Estimates, from a fitted model

Columns: ML-estimated static dielectric constant ε(0); ML-estimated thermal conductivity λ [W/(cm K)]; ML-estimated Young's modulus [gigapascals]
Na2B3AsO8, 6.1 0.0315 80
TbTi3(BO3)4, 10.1 0.0453 170
DyFe3Bi4O12, 45.1 0.0187 110
Sr0.06Ba1.94InNbMo0.02O6.06 (No. 225), 31.7 0.0347 210
Li0.05Ti0.02Ni0.7905Ba0.1395O, 12.0 0.0362 170
TiCuI2O8, 20.5 0.0155 80
K2Pb3Cl8, 21.8 0.0052 24
TeSb2O6 (No. 12), 20.1 0.0264 90